# Values estimated by a neural network for known or invented materials

With ML-r2SCAN+rVV10 with HSE06 band edges, we obtain for Ag(111) on PbWO4(001) (scheelite structure) an electron injection barrier of 1.20 eV.

Calculations on Ba2CeTiS6 in P21/c with ML-r2SCAN+rVV10 yield a valence-band hole effective mass of 1.48 m0.